Estimates, from a fitted model

Columns: ML-estimated bulk modulus [GPa]; ML-estimated energy of formation [eV/atom]; ML-estimated heat conductivity [W/(m K)]
SrSi$_2$O$_5$: 107 -3.26 2.8
Cu$_3$N$_{0.98}$S$_{0.0005}$O$_{0.0495}$: 114 0.18 5.5
Yb(FeP3)4: 150 -0.57 9
SbZn$_2$: 52 -0.04 20
PmPt: 107 -1.12 29
Tm$_2$MgFeSiO$_7$: 164 -3.24 2.7
Ge$_2$B$_2$S$_7$: 17.7 -0.46 3.8
Cu$_6$Ge$_5$: 107 -0.02 37